compound	symmetry	case	theory	result
tetragonal ordered Ga₀.₅In₀.₅Sb	P-4m2	temperature: 300	ML-r2SCAN	direction-averaged phonon thermal conductivity of the isotopically pure crystal at 300 K from the Boltzmann transport equation with r2SCAN 15.4 W/m-K
Ba4Hf3TiO12	Amm2	at 300 K	ML-r2SCAN	isotopically pure κph 5.2 W/m-K
AgInTeS	I212121	at 300 K	ML-r2SCAN+rVV10	isotopically pure κph 0.58 W/m-K
triclinic BaSrAl₄Te₂O₁₂	P-1	at a temperature of 300 K	ML-r2SCAN	isotopically pure κph 3.8 W/m-K
rhombohedral Zn₁₃Ga₂O₁₆	R-3m	at a temperature of 300 K	ML-r2SCAN	isotopically pure κph 6.5 W/m-K
monoclinic MgPSe₂S	C2/m	at a temperature of 300 K	ML-r2SCAN+rVV10	isotopically pure κph 5.4 W/m-K
trigonal Sb₃InS₆	P321	at a temperature of 300 K	ML-r2SCAN+rVV10	isotopically pure κph 1.04 W/m-K
monoclinic Zn₃Cu₂S₂O₂F₂	C2/c	at a temperature of 300 K	ML-r2SCAN	isotopically pure κph 2.57 W/m-K
monoclinic MnAlTeSe	Cc	-	ML-r2SCAN	direction-averaged phonon thermal conductivity of the isotopically pure crystal at 300 K from the Boltzmann transport equation with r2SCAN 5.6 W/m-K
rhombohedral La₆WO₁₂	R-3	at a temperature of 300 K	ML-r2SCAN	isotopically pure κph 3.6 W/m-K
orthorhombic ZnPd₃O₇	Pnma	temperature: 300	ML-r2SCAN	direction-averaged phonon thermal conductivity of the isotopically pure crystal at 300 K from the Boltzmann transport equation with r2SCAN 26.5 W/m-K
trigonal ZnSnTeO₆	P321	at a temperature of 300 K	ML-r2SCAN	isotopically pure κph 5.7 W/m-K